The reference value for the ML-estimated lattice constant c of tetragonal BiNd2O (P4/nmm) is 10.6 Å.